Estimated by a model fitted to DFT

When F on O's site next to La on Hf's site in HfO2 in Pca21 is calculated with surrogate DFT-HSE06, the pairing energy for F_O′ + La_Hf′ → (F_O–La_Hf)′′ (positive means attraction) is 0.48 eV.